Approximate values from a learned model for real and hypothetical materials (not simulated directly)

| Formula | Symmetry | Method | Largest phonon frequency in the Brillouin zone [1/cm] |
|---|---|---|---|
| triclinic Ca2MgAg2CF4 | #1 | ML-r2SCAN meta-GGA | 834 |
| cubic Ti3Ag | #223 | ML-r2SCAN meta-GGA | 285 |
| monoclinic BaAlInO4 | #8 | ML-r2SCAN meta-GGA | 851 |
| cubic Sr2CaSO6 | #225 | ML-r2SCAN meta-GGA | 936 |
| tetragonal Ca4P2Te | #122 | ML-r²SCAN+rVV10 | 322 |
| RbBaYWO6 | P42/mmc | ML-r²SCAN+rVV10 | 884 |
| monoclinic BaLaFe2O5 | #5 | ML-r²SCAN+U | 678 |
| TiAl3 | Pmmn | ML-r2SCAN meta-GGA | 407 |
| trigonal Pu5Zr10Te3 | #156 | ML-r2SCAN meta-GGA | 198 |
| rhombohedral MnSeO | #166 | ML-r²SCAN+rVV10 | 540 |
| orthorhombic Re2O5(SO4)2 | #32 | ML-r²SCAN+rVV10 | 1362 |
| Cd2Mg5Si8O22F2 | C2/m | ML-r2SCAN meta-GGA | 1183 |